* Cd₂As₂O₅ in P1̄: ML-DFT-r2SCAN hole mass 2.66 m_e
* Cu₂BeI₄ in I4̄2m: ML-r²SCAN+rVV10 hole mass 1.29 m_e
* Sn₂MoF₈ in C2/m: ML-r²SCAN+U+rVV10 hole mass 3.05 m_e
* Sr₄SnF₁₀ in R3̄m: ML-DFT-r2SCAN hole mass 4.9 m_e
* CsY(SO₄)₂ in P3m1: ML-DFT-r2SCAN hole mass 9.6 m_e
* Y₃K₃TeS₈ in R3̄m: ML-DFT-r2SCAN hole mass 1.34 m_e
* Cd3Ni9B4P4O28 in C2/c: ML-DFT-r2SCAN hole mass 13.5 m_e
* KCa₄Mg₂Ni₆P₈O₃₆ in P1: ML-r²SCAN+U hole mass 13.5 m_e
* Li₃Y₃ZrSe₈ in R3̄m: ML-DFT-r2SCAN hole mass 0.74 m_e
* Na2TcH9 in P-62m: ML-DFT-r2SCAN hole mass 4.5 m_e
* Rb₃Si₃GeBi₃S₁₃ in R3̄: ML-DFT-r2SCAN hole mass 3.16 m_e
* Na₃InCl₆ in P3̄1c: ML-r²SCAN+rVV10 hole mass 9.3 m_e
* H₄SeS in Pmma: ML-r²SCAN+rVV10 hole mass 1.25 m_e
* Si₁₆H₂₀BrN in P2₁: ML-r²SCAN+rVV10 hole mass 3.9 m_e
* Rb₂UCl₂O₂F₂ in Cmcm: ML-r²SCAN+rVV10 hole mass 6.0 m_e
* Rb₂NaBiF₆ in Fm3̄m: ML-DFT-r2SCAN hole mass 4.2 m_e
* NaSiBi4Au9S13 in Fmm2: ML-DFT-r2SCAN hole mass 1.15 m_e
* K₂TlLaI₆ in R3: ML-r²SCAN+rVV10 hole mass 2.85 m_e
* Hf₇TiO₁₆ in P1̄: ML-DFT-r2SCAN hole mass 2.64 m_e
* Li₂PdI₆ in P3̄1m: ML-r²SCAN+rVV10 hole mass 1.12 m_e
* CsK₂RbAg₃P₃ in Fmmm: ML-DFT-r2SCAN hole mass 1.08 m_e
* NaGa3Sb2Te2 in P-4m2, carriers: holes: ML-HSE06 with spin-orbit coupling where it matters, averaged at 300 K, over all directions mean hole mass in HSE06 0.35 mₑ
* LiGa(NH2)4 in P21/c: ML-r²SCAN+rVV10 hole mass 6.3 m_e
* Sn₂FeMoO₆ in P1: ML-r²SCAN+U hole mass 4.1 m_e
* Cu₁₅Nb₂V₃S₂₀ in P4̄2m: ML-DFT-r2SCAN hole mass 1.02 m_e
* RbK₂Tl₃Br₆ in C2/m: ML-r²SCAN+rVV10 hole mass 2.26 m_e
* LaTeF in P4/nmm: ML-DFT-r2SCAN hole mass 0.63 m_e
* ZnIn₂Se₃S in P1: ML-r²SCAN+rVV10 hole mass 0.64 m_e
* AuRhSiS₄ in Ima2: ML-DFT-r2SCAN hole mass 1.04 m_e
* C₈H₆N₄O₂ in P2₁/c: ML-r²SCAN+rVV10 hole mass 5.1 m_e
* Zr₂SiRuO₈ in P2/c: ML-DFT-r2SCAN hole mass 7.4 m_e
* Tl₂MgCdF₆ in P4/mmm: ML-DFT-r2SCAN hole mass 1.55 m_e